Machine-learning estimates, not calculations

crystal, case, theory, remark, result
"hafnon, HfSiO4", P_Si-W_Si pair, estimated HSE06, shallow levels aren't counted, depth of the +1/-1 level below the CBM 1.81 eV
4H-SiC, substitutional P on the Si site immediately neighbouring the V_Si defect, ML-predicted HSE06, shallow levels aren't counted, charge transition level (-1/-2) below the conduction band minimum 0.82 eV
α-Al2O3, Li_Al-Mg_Al pair, estimated HSE06, shallow levels aren't counted, -1/-2 thermodynamic level below the CBM 6.4 eV
w-AlN, complex of substitutional Ti on the Al sublattice and a Ni atom at an interstitial site, ML-estimated HSE06, shallow levels aren't counted, transition level below conduction band (+3/+2) 5.2 eV